Machine-learning estimates for materials that may not exist (not simulated directly).

1. WTiN glass (atomic ratio W:Ti:N = 79:18:3): ML-r2SCAN (remark: a learned potential made the glass) ΔE_form 0.28 eV atom⁻¹
2. BaIn4Sn3 (P4/mmm): ML-r2SCAN room-temperature resistivity 37.2 μΩ·cm
3. Mg10Al5Cu3Ag3 (C2/m): ML-r2SCAN elastic shear modulus 38.6 GPa
4. PtGa2 on Si(110), with segregated Te: ML-r2SCAN with HSE06 band edges (remark: this method failed a lab check) n-type SBH 0.46 eV
5. GeTa2O6 (P1), (01-1) slab, from the bulk band edges: ML-HSE06 valence band maximum below the vacuum level 7.29 eV
6. DyFeO3 (dysprosium orthoferrite) (P-1), (10-1) slab: ML-r2SCAN (remark: 4f levels left out) valence band maximum below the vacuum level 5.14 eV
7. InAs(100) covered by YGe: ML-r2SCAN interfacial energy γ -0.43 J/m^2
8. W14.7Si9.1In5.6O70.6 glass: ML-r2SCAN+rVV10 (remark: a learned potential made the glass) Young modulus 44.2 GPa
9. amorphous Al65Nb30Si5 oxide: ML-r2SCAN with HSE06's shift (remark: a learned potential made the glass; this method failed a lab check) estimated Tauc-plot optical bandgap 4.44 eV
10. Cu2BeSiS4 (I-42m): ML-r2SCAN orientation-averaged linear expansion coefficient α(300 K) 9.0 ppm/K
11. Ta14.5Ga12.2Ti6.3O67.1 glass: ML-r2SCAN+rVV10 (remark: a learned potential made the glass) ΔE_form -2.75 eV atom⁻¹
12. FrFeSe2 (C2/c): ML-HSE06 estimated bandgap energy 2.15 eV
13. ZrBaF6 (P2/c): ML-PBE0 optical dielectric constant 2.35
14. Ni3Nb2Te8 (P-1), Ni migration by the vacancy mechanism, charge: 2, path: the easiest: ML-HSE06 on a learned potential's paths barrier height for migration 1.26 eV
15. CaHCl(001) [P4/nmm]/GaAs(100) [F-43m] stack, fit 2: ML-r2SCAN+rVV10 with HSE06 band edges valence-band offset (CaHCl minus GaAs) -2.74 eV
16. Rb2KO(NO3) (P21): ML-r2SCAN estimated bandgap energy 1.05 eV